Estimates for ideal, clean interfaces

At the ML-predicted r2SCAN+rVV10 level, tetragonal MnPt (001) on top of orthorhombic Sb2Se3 (101) (remark: this method failed a lab check: work of separation) shows a W_sep of 1.97 J m⁻².
At the ML-predicted r2SCAN+rVV10 level, Fm-3m Ir(111) on R-3 BaSnF6(11-20) (remark: this method failed a lab check: work of separation) shows a W_sep of 0.45 J m⁻².
According to ML-predicted r2SCAN+rVV10, P213 ZrOS(110) on R3c BiFeO3(11-20) has a W_sep of 1.9 J m⁻².
At the ML-predicted r2SCAN+rVV10 level, Pnma IrSi(011) on Pm-3m CoAl(100) shows a W_sep of 4.64 J m⁻².
At the ML-predicted r2SCAN+rVV10 level, rhombohedral NaHoS2 (0001) on top of orthorhombic La4O4Se3 (100) shows a W_sep of 0.75 J m⁻².
According to ML-predicted r2SCAN+rVV10, orthorhombic PtGe2 (101) on top of cubic TbAs (100) has a W_sep of 1.35 J m⁻².
According to ML-predicted r2SCAN+rVV10, tetragonal RuO2 (110) on top of hexagonal Mg (10-10) has a W_sep of 3.3 J m⁻².
At the ML-predicted r2SCAN+rVV10 level, rhombohedral AgScO2 (01-12) on top of trigonal SrMg2N2 (10-11) shows a W_sep of 0.85 J m⁻².
At the ML-predicted r2SCAN+rVV10 level, orthorhombic Mo2C (101) on top of trigonal Co2AlSi2 (0001) shows a W_sep of 3.85 J m⁻².
According to ML-predicted r2SCAN+rVV10, P63/mmc Zr2InN(0001) on Pnma FeB(210) has a W_sep of 4.39 J m⁻².
At the ML-predicted r2SCAN+rVV10 level, Fm-3m LaH2(110) on P-6m2 WC(10-10) shows a W_sep of 2.44 J m⁻².
At the ML-predicted r2SCAN+rVV10 level, CuAu (101) deposited on quartz-type GeO2 (0001) (remark: this method failed a lab check: a work of adhesion's change between two substrates) shows a W_sep of 0.54 J m⁻².